Estimates for ideal, clean interfaces

formula & functional & remark & work of separation W_sep [J/m²] \\
\hline
P63/mcm Ti5Si3(10-10) on Pnma GdAlO3(001) & ML-predicted r2SCAN+rVV10 & this method failed a lab check: work of separation & 2.62 \\
R-3c PrAlO3(11-20) on R-3c LaAlO3(10-14) & ML-predicted r2SCAN+rVV10 & - & 3.69 \\